Predictions of a model fitted to DFT for materials that may not exist:

According to ML-r²SCAN+rVV10 with HSE06 band edges, the hexagonal Co(0001)/cubic BaSnO3(100) contact (remark: this method failed a lab check) has a Schottky barrier to the conduction band of -0.2 eV.